Machine-learning estimates, not calculations

ML-r²SCAN+rVV10 predicts that the PrCd(100) [Pm$\bar{3}$m]/Ni$_{3}$C(11$\bar{2}$3) [R$\bar{3}$c] interface has a work per unit area to separate the interface into two free surfaces of 3.64 J/m^2.
ML-r²SCAN+rVV10 predicts that the LaSe(100) [Fm$\bar{3}$m]/Nb$_{4}$AlC$_{3}$(0001) [P6$_{3}$/mmc] interface has a work per unit area to separate the interface into two free surfaces of 1.84 J/m^2.
ML-r²SCAN+rVV10 gives the FePt(001) [P4/mmm]/TiO$_{2}$(112) [I4$_{1}$/amd] interface (remark: this method failed a lab check: work of separation) a work per unit area to separate the interface into two free surfaces of 1.9 J/m^2.
ML-r²SCAN+rVV10 predicts that the Ba$_{2}$Nb$_{5}$O$_{9}$(001) [P4/mmm]/InGaP$_{2}$(100) [P$\bar{4}$m2] [zincblende (110)] interface (remark: this method failed a lab check: work of separation) has a work per unit area to separate the interface into two free surfaces of 0.94 J/m^2.
ML-r²SCAN+rVV10 predicts that the Ti$_{5}$Si$_{3}$(0001) [P6$_{3}$/mcm]/FeAl$_{6}$(001) [Cmcm] interface has a work per unit area to separate the interface into two free surfaces of 3.34 J/m^2.
ML-r²SCAN+rVV10 gives the Hf$_{5}$Al$_{3}$N(10$\bar{1}$0) [P6$_{3}$/mcm]/GaN(11$\bar{2}$0) [P6$_{3}$mc] interface (remark: this method failed a lab check: work of separation) a work per unit area to separate the interface into two free surfaces of 2.56 J/m^2.
ML-r²SCAN+rVV10 gives Pm-3m YZn(100) on C2/c ZnSiO3(110) (remark: this method failed a lab check: work of separation) a work per unit area to separate the interface into two free surfaces of 2.39 J/m^2.
ML-r²SCAN+rVV10 gives the YbHg(100) [Pm$\bar{3}$m]/ZnAl$_{2}$Se$_{4}$(001) [I$\bar{4}$] interface (remark: this method failed a lab check: work of separation) a work per unit area to separate the interface into two free surfaces of 2.03 J/m^2.
ML-r²SCAN+rVV10 gives the MoB(001) [I4$_{1}$/amd]/ScVO$_{4}$(101) [I4$_{1}$/amd] interface (remark: this method failed a lab check: work of separation) a work per unit area to separate the interface into two free surfaces of 1.03 J/m^2.
ML-r²SCAN+rVV10 predicts that the NbN(10$\bar{1}$0) [P$\bar{6}$m2]/SrGa$_{4}$(112) [I4/mmm] interface has a work per unit area to separate the interface into two free surfaces of 1.45 J/m^2.
ML-r²SCAN+rVV10 predicts that C2/m NbTe2(20-1) on Pmmn TaNi3(010) has a work per unit area to separate the interface into two free surfaces of 2.2 J/m^2.
ML-r²SCAN+rVV10 predicts that R-3m PdCoO2(01-12) on R3m Sb2TeSe2(0001) (remark: this method failed a lab check: work of separation) has a work per unit area to separate the interface into two free surfaces of 0.54 J/m^2.
ML-r²SCAN+rVV10 gives the OsP$_{2}$(101) [Pnnm]/BaZrO$_{3}$(100) [Pm$\bar{3}$m] interface a work per unit area to separate the interface into two free surfaces of 1.55 J/m^2.
ML-r²SCAN+rVV10 predicts that the Mo(110) [Im$\bar{3}$m]/InGaSb$_{2}$(100) [P$\bar{4}$m2] [zincblende (110)] interface (remark: this method failed a lab check: work of separation) has a work per unit area to separate the interface into two free surfaces of 2.55 J/m^2.
ML-r²SCAN+rVV10 gives the AgMg(110)–berlinite-type GaPO$_{4}$(01$\bar{1}$2) interface (remark: this method failed a lab check: a work of adhesion's change between two substrates) a reversible work per unit area to separate the interface into two free surfaces of 1.35 J/m^2.
ML-r²SCAN+rVV10 predicts that Pm-3m VTc(100) on I4/mmm ZrAl3(001) has a work per unit area to separate the interface into two free surfaces of 4.77 J/m^2.